ML estimates for materials that may not exist.

With ML-HSE06, we obtain for YZn4Bi3Sb3AsO4 [P23] a crystallographic density Dx of 7.04 g/cm³.

With ML-r2SCAN, we obtain for LaPd [Pm-3m] an imaginary part of the interband dielectric function at 1.25 eV of 8.4.